{"formula": "Ag(100)/single-layer BiOI", "xc": "ML-r2SCAN+rVV10", "Wad (unrelaxed) [J/m²]": 0.5}
{"formula": "Ag(100)/single-layer WSi2N4", "xc": "ML-r2SCAN+rVV10", "Wad (unrelaxed) [J/m²]": 0.4}
{"formula": "Ta(110)/single-layer PbI2", "xc": "ML-r2SCAN+rVV10", "Wad (unrelaxed) [J/m²]": 2.3}
{"formula": "monolayer PbI2 on Sn(101)", "xc": "ML-r2SCAN+rVV10", "Wad (unrelaxed) [J/m²]": 0.2}
{"formula": "TiC(100)/single-layer α-In2Se3 (tetrahedral In down)", "xc": "ML-r2SCAN+rVV10", "Wad (unrelaxed) [J/m²]": 0.3}
{"formula": "Ru(11-20)/single-layer h-BN", "xc": "ML-r2SCAN+rVV10", "Wad (unrelaxed) [J/m²]": 1.2}
{"formula": "monolayer ZrS2 on Ta(111)", "xc": "ML-r2SCAN+rVV10", "Wad (unrelaxed) [J/m²]": 3.0}
{"formula": "TaN(110)/single-layer ZrS2", "xc": "ML-r2SCAN+rVV10", "Wad (unrelaxed) [J/m²]": 2.2}